A fitted model's guesses for materials that may not exist

| Compound | Symmetry | Case | Method | Remark | Result |
|---|---|---|---|---|---|
| La2Zr2O7(110)/hexagonal CdSe(11-20) heterojunction | - | - | ML-r2SCAN+rVV10 with HSE06 band edges | - | barrier height for holes going from La2Zr2O7 to CdSe -1.38 eV |
| YRh2/ZnSe(001) | - | - | ML-r2SCAN with HSE06 band edges | this method failed a lab check | electron Schottky barrier 0.62 eV |
| C12H8N2O7S | Cc, no. 9 | - | ML-r2SCAN+rVV10 | - | formation energy per atom -0.25 eV atom⁻¹ |
| SrTaRh2 | P4/mmm, no. 123 | - | ML-r2SCAN | - | incompressibility 104 GPa |
| Ba3SrI8 | I4/mmm, no. 139 | absolute temperature 300 K | ML-r2SCAN | - | lattice thermal conductivity without isotope scattering 0.73 W/(m K) |
| CsLi2Ba4Ru2H15 | P-3m1 | - | ML-r2SCAN | - | formation energy per atom -0.56 eV atom⁻¹ |
| β-AlIn0.5Ga0.5O3/β-Al1.25In0.5Ga0.25O3 on β-Ga2O3(010) | - | - | an ML model of a dielectric-dependent hybrid + SOC | this method failed a lab check | barrier height for electrons going from β-AlIn0.5Ga0.5O3 to β-Al1.25In0.5Ga0.25O3 0.38 eV |
| Sc | P63/mmc, no. 194 | dilute solid solution of tin | ML-r2SCAN | - | solution enthalpy referenced to the pure solute element -1.77 eV |
| CuZn(110) on BaSO4(001) (baryte structure) | - | - | ML-r2SCAN+rVV10 | this method failed a lab check | separation work 0.41 J/m^2 |
| CaP2O6 | Cm, no. 8 | - | ML-r2SCAN+rVV10 | - | predicted bandgap 6.33 eV |
| germanium-tellurium-selenium-sulfur glass (17 at.% Ge, 20 at.% Te, 6 at.% Se and 57 at.% S) | - | - | ML-r2SCAN+rVV10 | a learned potential made the glass | Young modulus 14.4 GPa |
| CuAu(101)/ZrC(110) (rock salt structure) interface | - | - | ML-r2SCAN+rVV10 | this method failed a lab check | separation work 3.08 J/m^2 |
| CoIrGa | P-62m, no. 189 | - | ML-r2SCAN | - | intraband plasma frequency 3.46 eV |
| amorphous As87Al7Mg6 oxide | - | - | an ML model of a learned potential | - | specific mass 3.44 g cm⁻³ |
| KNbO3/LaAl0.5Sc0.5O3 heterostructure on CaHf0.75Ge0.25O3(001) | - | - | an ML model of a dielectric-dependent hybrid + SOC | this method failed a lab check | barrier height for electrons going from KNbO3 to LaAl0.5Sc0.5O3 3.38 eV |
| Au4Ga3Sb3 | P3m1, no. 156 | - | ML-r2SCAN | - | intraband plasma frequency 5.12 eV |